Estimates for ideal, clean interfaces

At the surrogate r²SCAN+rVV10 level, Li3Sb (110) grown on BaNiO3 (11-20) shows a work of separation of 1.62 J/m^2.